A fitted model's guesses for possibly hypothetical materials (not simulated directly).

ML-DFT (r2SCAN) predicts that the interface between NbAl3 and GaSb(001) has an interfacial energy γ of 1.36 J/m^2. an ML model of a learned potential predicts that amorphous Sb56Mg44 oxynitride with 30% N has a ρ of 4.50 g cm⁻³. ML-DFT (r2SCAN) predicts that SrAgZn in Pnma has a ΔE_f of -0.26 eV per atom. ML-DFT (r2SCAN) predicts that crystalline MoN on top of a-HfO2, interfacial oxygen 4.5 nm⁻² (remark: a learned potential made the glass; this method failed a lab check) has an effective work function (EWF) of 5.09 eV.